Ni5Ge3(100)/Sr3BiN(110)
functional: ML-r²SCAN+rVV10 with HSE06 band edges
remark: this method failed a lab check
electron barrier: 0.66 eV

Fm-3m ErSb(100) on I41/amd BaCu2O2(100)
functional: ML-r²SCAN+rVV10 with HSE06 band edges
remark: this method failed a lab check; 4f levels left out
electron barrier: 0.59 eV

LaMg(100)/Ag2SO4(011), coincidence cell 2
functional: ML-r²SCAN+rVV10 with HSE06 band edges
remark: this method failed a lab check
electron barrier: 0.38 eV

HfSi(110)/hexagonal MoTe2(0001)
functional: ML-r²SCAN+rVV10 with HSE06 band edges
remark: this method failed a lab check
electron barrier: 0.30 eV

V3B4(001)/TlF(100)
functional: ML-r²SCAN+rVV10 with HSE06 band edges
remark: this method failed a lab check
electron barrier: 0.30 eV

W2C(010)/monoclinic ZrO2(110)
functional: ML-r²SCAN+rVV10 with HSE06 band edges
remark: this method failed a lab check
electron barrier: 1.20 eV

Pt6Si5(001)/GeSb2Te4(0001)
functional: ML-r²SCAN+rVV10 with HSE06 band edges
remark: this method failed a lab check
electron barrier: 0.02 eV

Fm-3m Al(111) on P42/mnm Bi2MgO6(101)
functional: ML-r²SCAN+rVV10 with HSE06 band edges
remark: this method failed a lab check
electron barrier: -0.98 eV

Cu3Ge(100)/Ca2Si(001)
functional: ML-r²SCAN+rVV10 with HSE06 band edges
remark: this method failed a lab check
electron barrier: 0.49 eV

NdS(100)/Y2Ge2O7(101)
functional: ML-r²SCAN+rVV10 with HSE06 band edges
remark: this method failed a lab check; 4f levels left out
electron barrier: 0.82 eV

P63/mmc Sm(0001) on P-3m1 Hf2N2S(0001), fit 2
functional: ML-r²SCAN+rVV10 with HSE06 band edges
remark: this method failed a lab check; 4f levels left out
electron barrier: -0.14 eV

ScAl3(111)/hexagonal MoS2(0001), coincidence cell 2
functional: ML-r²SCAN+rVV10 with HSE06 band edges
remark: this method failed a lab check
electron barrier: 0.45 eV